Machine-learning estimates for materials that may not exist:

ML-r2SCAN meta-GGA run on Ca2V6B (Fm-3m) finished: room-temperature resistivity = 93 μΩ-cm
ML-DFT (PBEsol) run on GaNiCa2 (R3m, #160) finished: room-temperature resistivity = 25 μΩ-cm
ML-DFT (PBEsol) run on Ca4HgGe4Pd6Au3 (C2/m, #12) finished: room-temperature resistivity = 35 μΩ-cm
ML-DFT (PBEsol) run on Mn24Ge7P (P-3c1, #165) finished: room-temperature resistivity = 153 μΩ-cm
ML-DFT (PBEsol) run on Fe6MnSc (P4/mmm, #123) finished: room-temperature resistivity = 32 μΩ-cm
ML-PBEsol + SOC run on In2GaO (P63/mmc) finished: room-temperature resistivity = 25 μΩ-cm
ML-r2SCAN meta-GGA run on Ca2SiNi2As (P42/mmc) finished: room-temperature resistivity = 23 μΩ-cm
ML-r2SCAN meta-GGA run on Eu4Te3 (R-3m, #166) finished: room-temperature resistivity = 55 μΩ-cm
ML-r2SCAN meta-GGA run on NbCoBMo3 (P4mm, #99) finished: room-temperature resistivity = 36 μΩ-cm
ML-r2SCAN meta-GGA run on GaSe4Ge3Te4 (P-42m, #111) finished: room-temperature resistivity = 73 μΩ-cm
ML-r2SCAN meta-GGA run on CaHf3Pt10 (P6/mmm) finished: room-temperature resistivity = 28 μΩ-cm
ML-PBEsol + SOC run on GaYCa (P63/mmc, #194) finished: room-temperature resistivity = 75 μΩ-cm